cubic TiIr$_3$(110) on cubic CaO(100) / ML-r2SCAN+rVV10 with HSE06 band edges (remark: this method failed a lab check) / electron Schottky barrier 2.1 eV
MAX-phase Zr$_2$InN(0001) on rhombohedral MgCN$_2$(01-12), fit 2 / ML-r2SCAN+rVV10 with HSE06 band edges (remark: this method failed a lab check) / electron Schottky barrier 1.6 eV
P4/nmm Ta2Se(001) on Amm2 BaTiO3(100) / ML-r2SCAN+rVV10 with HSE06 band edges (remark: this method failed a lab check) / electron Schottky barrier 0.7 eV
orthorhombic IrGe(001) on cubic MgTe$_2$(100) / ML-r2SCAN+rVV10 with HSE06 band edges (remark: this method failed a lab check) / electron Schottky barrier 1.2 eV
P63/mmc MnAs(10-10) on C2/m AlNbO4(001), fit 2 / ML-r2SCAN+rVV10 with HSE06 band edges (remark: this method failed a lab check) / electron Schottky barrier 1.2 eV
hexagonal PtSn(10-10) on orthorhombic ZnSiN$_2$(010) / ML-r2SCAN+rVV10 with HSE06 band edges (remark: this method failed a lab check) / electron Schottky barrier 2.5 eV
cubic ScAs(100) on tetragonal CsN$_3$(100) / ML-r2SCAN+rVV10 with HSE06 band edges (remark: this method failed a lab check) / electron Schottky barrier 1.8 eV
cubic TaN(100) on monoclinic AlWO$_4$(20-1) / ML-r2SCAN+rVV10 with HSE06 band edges (remark: this method failed a lab check) / electron Schottky barrier 0.4 eV
I4/mcm CuAl2(110) on P63/mmc SrAgP(10-14), fit 2 / ML-r2SCAN+rVV10 with HSE06 band edges (remark: this method failed a lab check) / electron Schottky barrier 0.8 eV
trigonal Co$_2$AlSi$_2$(11-20) on tetragonal NbO$_2$(101) / ML-r2SCAN+rVV10 with HSE06 band edges (remark: this method failed a lab check) / electron Schottky barrier 0.4 eV
tetragonal HfH$_2$(101) on cubic RbCl(100) / ML-r2SCAN+rVV10 with HSE06 band edges (remark: this method failed a lab check) / electron Schottky barrier 1.2 eV
rock-salt LaBi(100) on hexagonal CdS(11-20) / ML-r2SCAN+rVV10 with HSE06 band edges (remark: this method failed a lab check) / electron Schottky barrier 0.2 eV
Fm-3m Pt(100) on I41/a HfGeO4(112) / ML-r2SCAN+rVV10 with HSE06 band edges (remark: this method failed a lab check) / electron Schottky barrier 3.2 eV
cubic MgPd(110) on hexagonal BeO(10-10) / ML-r2SCAN+rVV10 with HSE06 band edges (remark: this method failed a lab check) / electron Schottky barrier 4.9 eV
hexagonal Hf$_2$S(10-12) on rhombohedral RbIO$_3$(11-20) / ML-r2SCAN+rVV10 with HSE06 band edges (remark: this method failed a lab check) / electron Schottky barrier 1.4 eV
TaN(10-11) (P-62m) on orthorhombic TlI(010) / ML-r2SCAN+rVV10 with HSE06 band edges (remark: this method failed a lab check) / electron Schottky barrier 0.4 eV
hexagonal Dy(0001) on tetragonal SnO$_2$(110), fit 2 / ML-r2SCAN+rVV10 with HSE06 band edges (remark: this method failed a lab check; 4f levels left out) / electron Schottky barrier -0.7 eV
WC-type MoP(10-11) on rhombohedral InSe(0001) / ML-r2SCAN+rVV10 with HSE06 band edges (remark: this method failed a lab check) / electron Schottky barrier 0.3 eV
cubic Laves phase PrPt$_2$(110) on cubic CdTe(110) / ML-r2SCAN+rVV10 with HSE06 band edges (remark: this method failed a lab check; 4f levels left out) / electron Schottky barrier 0.2 eV
cubic RuAl(110) on rhombohedral CaCN$_2$(11-20) / ML-r2SCAN+rVV10 with HSE06 band edges (remark: this method failed a lab check) / electron Schottky barrier 2.4 eV
hexagonal Tb(0001) on ilmenite-type CaSnO$_3$(01-12), fit 2 / ML-r2SCAN+rVV10 with HSE06 band edges (remark: this method failed a lab check; 4f levels left out) / electron Schottky barrier 0.3 eV
Fm-3m Al(100) on Aea2 Si2CN4(100) / ML-r2SCAN+rVV10 with HSE06 band edges (remark: this method failed a lab check) / electron Schottky barrier 2.8 eV
tetragonal Hf$_2$Ge(101) on defect chalcopyrite ZnIn$_2$Se$_4$(100) / ML-r2SCAN+rVV10 with HSE06 band edges (remark: this method failed a lab check) / electron Schottky barrier 0.4 eV
fcc Ag(110) on cubic GaP(110) / ML-r2SCAN+rVV10 with HSE06 band edges (remark: this method failed a lab check) / electron Schottky barrier 1.4 eV
marcasite-type CuSe$_2$(010) on fluorite CaF$_2$(111) / ML-r2SCAN+rVV10 with HSE06 band edges (remark: this method failed a lab check) / electron Schottky barrier 5.0 eV
fluorite-type PtIn$_2$(111) on orthorhombic Cs$_2$S$_3$(110) / ML-r2SCAN+rVV10 with HSE06 band edges (remark: this method failed a lab check) / electron Schottky barrier 1.4 eV
orthorhombic SrRuO$_3$(010) on cubic MgTe$_2$(100) / ML-r2SCAN+rVV10 with HSE06 band edges (remark: this method failed a lab check) / electron Schottky barrier 1.3 eV
R-3m PdCoO2(0001) on P212121 As2O5(101) / ML-r2SCAN+rVV10 with HSE06 band edges (remark: this method failed a lab check) / electron Schottky barrier 0.6 eV
P63/mmc Tm(0001) on R-3m Ba3P2O8(0001) / ML-r2SCAN+rVV10 with HSE06 band edges (remark: this method failed a lab check; 4f levels left out) / electron Schottky barrier 1.6 eV
rhombohedral PdCoO$_2$(0001) on InSe(0001) (P-6m2) / ML-r2SCAN+rVV10 with HSE06 band edges (remark: this method failed a lab check) / electron Schottky barrier 0.3 eV
α2-Ti$_3$Al(0001) on orthorhombic GeSe(100) / ML-r2SCAN+rVV10 with HSE06 band edges (remark: this method failed a lab check) / electron Schottky barrier 0.4 eV
B2 VTc(111) on rhombohedral CdCN$_2$(01-12) / ML-r2SCAN+rVV10 with HSE06 band edges (remark: this method failed a lab check) / electron Schottky barrier 1.6 eV